Estimates, from a fitted model

Columns: ML-estimated band gap [eV]; ML-estimated formation enthalpy [eV/atom]; ML-estimated thermal conductivity k [W/(m K)]; ML-estimated bulk modulus [GPa]
GaP0.5Sb0.5 [F-43m]: 1.4 -0.35 12.2 72
CaAg2GeSe4: 1.4 -0.72 0.485 41
Sm0.1Pr1.9Te4MoO14: 3.2 -2.01 1.12 55
Ba2CaMoAs2O11: 3.4 -2.45 1.84 61
Sr0.7Eu0.3Te: 2.4 -1.97 2.10 37
Cs2SnBr0.3Cl5.7 [Fm-3m]: 4.4 -1.79 0.68 10
Tb4Si(SeO)4: 2.0 -2.85 1.63 90
Sc(InO2)3: 3.5 -2.43 9.8 180